Please note that all values here are machine-learned estimates of the indicated method's results, not actual calculations or measurements. Some random noise has been added.

Estimated r2SCAN+rVV10 | Rh(001) deposited over 5.8e14 Al atoms per square centimetre on MgGa2O4(001) (spinel structure) (remark: this method failed a lab check: a work of adhesion's change between two substrates) | work of separation (relaxed, with the impurity staying on whichever surface gives the lower energy) | 2.4 J/m^2
For the complex formed by Ti on the Ga site and Mo on the Ga site in zinc blende GaSb, the binding energy of the complex for neutral defects (energy cost of separating the pair) at the estimated HSE level of theory is 0.64 eV.
As for a nearest-neighbor Cl<sub>F</sub>–V<sub>F</sub> pair in CaF<sub>2</sub> (Fm-3m), the binding energy (positive if they attract) (between neutral defects) with estimated HSE comes out at 0.00 eV.
Method: estimated r²SCAN; property: relaxed film-substrate work of separation; structure: Nb(110) on ZrO2(100) (polar orthorhombic hafnia structure) with 6.5 atoms/nm² of N where the two meet (remark: not checked against measurements); value: 2.04 J/m^2.
What does estimated HSE give for the binding energy of the complex for neutral defects (positive if bound) of N on Ge's site next to Ru on Ge's site in diamond-cubic Ge (Fd-3m)? about 1.8 eV.
Within the estimated r²SCAN approximation, the film-substrate work of separation (including relaxation, with the impurity remaining on the surface where it is more stable) for the Na(110)-on-TiO2-terminated SrTiO3(001) (cubic perovskite structure) interface carrying 1.2e15 S atoms per square centimetre (remark: not checked against measurements) takes the value about 0.4 J/m^2.
Modelling the tantalum-vacancy pair (Ta_Ge–V_Ge) in zinc-blende SiGe (ordered alloy structure) with estimated HSE, one finds that the pair binding energy (neutral pair from neutral constituents, > 0 is attractive) is 2.95 eV.
The value we adopt for the estimated HSE association energy (isolated defects minus complex) for neutral defects of Nb on Si's site next to interstitial Zn in zinc-blende SiGe (F-43m, an ordered alloy) is 3.2 eV.
The estimated HSE value of the pair binding energy (> 0 is attractive) for neutral defects for a complex of substitutional hydrogen on the oxygen site and interstitial iron (H_O–Feᵢ) in rutile titanium dioxide (P4₂/mnm) is about 2.04 eV.
